ML estimates (not calculations).

## GaOsAsO6 (No. 102)
ML-r²SCAN and HSE06 results
largest longitudinal g: 7 mV m/N

## V3RhN (No. 221)
ML-r2SCAN results
plasmonic quality −ε1/ε2 at 633 nm: 0.1

## (110)-oriented Zn3CdSe4 surface (No. 215), from the bulk band edges
ML-r2SCAN results
electron affinity: 4.4 eV

## BaB2Te4 (No. 66)
ML-r²SCAN+rVV10 and HSE06 results
ionic permittivity: 2.7